Estimates, from a fitted model

Columns: ML-estimated elastic stiffness c_11 [GPa]; ML-estimated thermal conductivity [W/mK]
silver sodium oxide Ag1.96Na0.04O, 90 1.8
NbTeRh, 180 3.7
Mo3Sb6.33Te0.67, 180 3.7
KBr0.04Cl0.96, 40 4.5
gallium silicide GaSi, 120 10
Pd-Ni compound Pd1.69Ni2.31, 240 100
gadolinium titanium sulfide Gd2Ti2S7, 120 0.9
Ni-Pt compound Ni0.94Pt0.06, 270 130
hafnium yttrium oxide Hf0.67Y0.33O1.909, 320 3.1
Pr-Pd-Ga compound PrPdGa (P-62m), 120 8
Te2Al0.75In0.25, 43 0.74
cesium rubidium thallium chloride Cs0.97Rb0.03Tl0.84Cl3, 27 0.49
In-Ga compound In2Ga, 59 58
potassium cesium molybdenum oxide K3CsMo2O8, 49 1.5
BaF, 79 29
Im-3m Mo3Sb6.07Te0.93, 180 3.8